Estimates for ideal, clean interfaces

ML-r²SCAN+rVV10 predicts that hexagonal Ru(10-10) on top of orthorhombic YGe(010) has a work of separation of 4.1 J/m².
ML-r²SCAN+rVV10 predicts that hexagonal V2AlC(0001) on top of rhombohedral In6WO12(0001) (remark: this method failed a lab check: work of separation) has a work of separation of 3.33 J/m².
ML-r²SCAN+rVV10 gives tetragonal Dy2O2Te(101) on top of hexagonal ZnS(10-10) a work of separation of 0.91 J/m².
ML-r²SCAN+rVV10 predicts that cubic ZnS(100) on top of tetragonal Sr4As2O(001) has a work of separation of 1.1 J/m².
ML-r²SCAN+rVV10 predicts that monoclinic ZnAs2(100) on top of tetragonal BaO2(001) has a work of separation of 1.08 J/m².
ML-r²SCAN+rVV10 predicts that R-3m Bi4Se3(0001) on C2/c BeP2(110) (remark: this method failed a lab check: work of separation) has a work of separation of 0.34 J/m².
ML-r²SCAN+rVV10 gives P63/mmc Nb2AlC(0001) on Fddd BaAu2P4(001) (remark: this method failed a lab check: work of separation) a work of separation of 3.86 J/m².
ML-r²SCAN+rVV10 gives rhombohedral LaAlO3(11-20) on top of orthorhombic LaGaO3(100) a work of separation of 3.43 J/m².